Machine-learning estimates (not calculations):

## Ca2PO3N (space group Cmc21)
ML-r2SCAN results
largest longitudinal e: 0.60 C/m²

## hexagonal Na$_2$Se$_2$ (disodium diselenide) (space group P-62m, hexagonal)
ML-r2SCAN+rVV10 and r2SCAN results
largest harvesting figure: 0.11 GPa